thorium molybdate (ThMo2O8) (space group P-3m1, trigonal)
functional: ML-DFT (r2SCAN)
CBM effective mass: 1.37 m_e